Mn₅Fe₂O₈ (manganese iron oxide) [P1] was studied in ML-r²SCAN+U, where its heat of formation equals -1.86 eV/atom. Within ML-hybrid DFT (HSE06), La2PdSiO6 [I4mm] is found to have a heat of formation of -2.75 eV/atom. the Ca-Pt compound CaPt₂ [C2/m] was studied in ML-DFT (r2SCAN), where its heat of formation equals -0.90 eV/atom. MnCoF₄ (manganese cobalt fluoride) [Cmmm] was studied in ML-r²SCAN+U, where its heat of formation equals -2.65 eV/atom.